Learned estimates of DFT results for real and hypothetical materials (not simulated directly)

We ran ML-r2SCAN+rVV10 on monolayer ZrNCl on In(001) and found that its unrelaxed W_sep is 0.29 J/m2.